Machine-learning estimates, not calculations

Crystal	Symmetry	System	Method	Result
polar orthorhombic HfO2	-	nearest-neighbour configuration of Ca substituting for Hf and Sn on the Hf sublattice	ML-estimated HSE06	stabilization energy of the pair in Ca_Hf(-2) + Sn_Hf(0) → Ca_Hf–Sn_Hf(-2) 0.13 eV
3C-SiC	F-43m	Ag_C-Ti_C complex	ML-estimated HSE06	binding energy (positive if they attract) (between neutral defects) 1.17 eV
bixbyite In2O3	-	F_i interstitial next to an O_i interstitial	ML-predicted HSE06	binding energy (positive if they attract) (F_i(-1) + O_i(0) → F_i–O_i(-1)) 0.24 eV
diamond cubic Si	Fd-3m	Ni at an interstitial site directly beside a single Be interstitial	estimated HSE06	binding energy (positive if they attract) (Be_i(0) + Ni_i(0) → Be_i–Ni_i(0)) 0.41 eV
wurtzite AlN	P63mc	La-on-Al substitution directly beside Ag substituting for Al	estimated HSE06	neutral complex dissociation energy 0.49 eV
bixbyite Y2O3	-	interstitial Cu next to interstitial N	ML-HSE06	reaction energy gain for Cu_i(+1) + N_i(0) → Cu_i–N_i(+1) 0.64 eV
monoclinic Ga2O3	-	scandium on the gallium site beside substitutional hafnium on the gallium sublattice	ML-predicted HSE06	binding energy (positive if they attract) (Hf_Ga(+1) + Sc_Ga(0) → Hf_Ga–Sc_Ga(+1)) 0.09 eV
cubic Sc2O3	Ia-3	Ba_Sc-N_O pair	ML-estimated HSE06	binding energy (attraction positive) for Ba_Sc(+1) + N_O(+4) → Ba_Sc–N_O(+5) 0.76 eV
diamond	-	In on C's site next to O on C's site	estimated HSE06	binding energy, neutral complex from neutral partners 5.68 eV
wurtzite GaN	-	Ti on the Ga sublattice with Cd substituting for Ga as its nearest neighbour	estimated HSE06	binding energy of the 0 complex 0.66 eV
Hf0.5Zr0.5O2 in hafnia's polar orthorhombic form, with Hf and Zr in alternate (001) planes	-	Li replacing a Hf atom next to Sc replacing a Hf atom	surrogate HSE06	energy lowering upon pairing, Li_Hf(0) + Sc_Hf(-1) → Li_Hf–Sc_Hf(-1) 0.58 eV
α-Al2O3	-	nearest-neighbour configuration of Hf on the Al sublattice and Se at a site normally held by O	ML-estimated HSE06	energy gain upon Hf_Al(+1) + Se_O(+2) → Hf_Al–Se_O(+3) -0.58 eV